# Surrogate-model predictions for possibly hypothetical materials

Crystal & Theory & Remark & ΔE_f [eV per atom] \\
\hline
amorphous Te-Ge-Sb (33 at.% Ge and 27 at.% Sb, balance Te) & ML-r2SCAN+rVV10 & a learned potential made the glass & 0.08 \\
amorphous Fe73Zr15B12 & ML-r²SCAN & a learned potential made the glass & 0.03 \\
amorphous In-Si-W-O (cation ratio In:Si:W = 82:11:7) & ML-r2SCAN+rVV10 & a learned potential made the glass & -1.98 \\
amorphous tin indium silicon oxide (Sn₀.₆₇In₀.₂₇Si₀.₀₆O₁.₈₆₅) & ML-r2SCAN+rVV10 & a learned potential made the glass & -1.82 \\
amorphous titania & ML-r2SCAN+rVV10 & a learned potential made the glass & -3.28 \\
amorphous SiBON (29.6 at.% Si, 10.4 at.% B, 30 at.% O and 30 at.% N) & ML-r2SCAN+rVV10 & a learned potential made the glass & -1.83 \\
amorphous Si₀.₂₂₁C₀.₆₈₄N₀.₀₉₅:H (5 at.% H, ρ = 2.609 g/cm³) & ML-r2SCAN+rVV10 & a learned potential made the glass & 0.27 \\
amorphous Si₀.₆₄N₀.₃₆:H (14 at.% H, ρ = 2.348 g/cm³) & ML-r2SCAN+rVV10 & a learned potential made the glass & -0.45 \\